AgGaO2 (silver gallate) (P6_3/mmc, No. 194), (10-11)-oriented surface, from the bulk band edges | ML-DFT-r2SCAN | IP: 5.04 eV